Estimates, from a fitted model

compound | ML-estimated thermal conductivity κ [W m⁻¹ K⁻¹]
Al0.56Ga0.44N, 39
Lu4O12Si3, 6.0
BaS3Sn, 1.0
LiBSe2 (R-3c), 4.8
NaMgP, 4.5
Ga2Sb10Sm2Sn3Zn3, 1.5
Ru4SnTe4, 4.9
Er2Ge6Lu2O21Y2, 3.2
Mg2Ge0.14C0.86, 7.4
GdNaO8W2, 2.9
Zn2.92Mg0.08As2, 2.3
TiCoSb0.78Sn0.22, 13
Mg2Si0.7Ge0.3, 4.0
Ba0.204Ni0.816O2, 4.2
SrNTcO3 (Pnma), 2.8
CuRbSe (P4/nmm, tetragonal), 1.7
GeK8O6 (Pna2_1, orthorhombic), 1.3
F8Li2ScY, 4.3
AsErFeP2Si, 2.3
PrAsRh, 6.0
As0.32P0.68, 15
Ba3Cr2P10Zn6, 1.9
KYSe2, 3.2
Gd3Al5S12, 1.7
Ca4ErO10Sm3, 1.5
Pd0.092Ta0.828As, 5.7
Cd3I3Sb, 0.60
C6Cl2O4Te, 2.3
CoGeNb, 7.4
NaCeSn2Se4, 0.8
BaNb2O8Sn, 1.9
Sr0.1Ca0.9TiO3, 3.5